Predictions of a model fitted to DFT for real and hypothetical materials (not first-principles results)

We ran ML-r2SCAN on Au2Pd3Al4Si (space group P-4m2) and found that its real part of the dielectric function at 633 nm is -8.
We ran ML-r2SCAN on monoclinic AuInGa4 (space group C2/m, no. 12) and found that its real part of the dielectric function at 633 nm is -34.
We ran ML-r2SCAN on tetragonal AgAuSn4 (space group I-4m2, no. 119) and found that its real part of the dielectric function at 633 nm is -31.
When rhombohedral Zr2Ta3W (space group R-3m, no. 166) is calculated with ML-r2SCAN, the real part of the dielectric function at 633 nm is 6.
When tetragonal SrTe5 (space group I4/mmm, no. 139) is calculated with ML-r2SCAN, the real part of the dielectric function at 633 nm is -15.
We ran ML-r2SCAN+rVV10 on monoclinic NbTa2Se6 (space group C2/m, no. 12) and found that its real part of the dielectric function at 633 nm is 0.
When monoclinic Sr2CaGa2 (space group C2/m, no. 12) is calculated with ML-r2SCAN, the real part of the dielectric function at 633 nm is -4.
When tetragonal La2Ni4SnGeP2 (space group I4mm, no. 107) is calculated with ML-r2SCAN, the real part of the dielectric function at 633 nm is 2.
We ran ML-r2SCAN on Y2Pt3NiGa4 (space group P-4m2) and found that its real part of the dielectric function at 633 nm is -8.
We ran ML-r2SCAN on orthorhombic Ca5Sn3Ge2S5 (space group Cmcm, no. 63) and found that its real part of the dielectric function at 633 nm is 7.
When orthorhombic Ca3CdGa5Pd (space group Amm2, no. 38) is calculated with ML-r2SCAN, the real part of the dielectric function at 633 nm is -4.
We ran ML-r2SCAN on orthorhombic CaPdSb (space group Pnma, no. 62) and found that its real part of the dielectric function at 633 nm is 6.
When tetragonal HfPd2Ag (space group I4/mmm, no. 139) is calculated with ML-r2SCAN, the real part of the dielectric function at 633 nm is 10.
When trigonal Ca3Mg2Ag2Au4 (space group P-3m1, no. 164) is calculated with ML-r2SCAN, the real part of the dielectric function at 633 nm is -13.
When monoclinic La2YGa2 (space group C2/m, no. 12) is calculated with ML-r2SCAN, the real part of the dielectric function at 633 nm is -2.
We ran ML-r2SCAN+rVV10 on Ba6Ni3PIr2N3 (space group Fmmm) and found that its real part of the dielectric function at 633 nm is 3.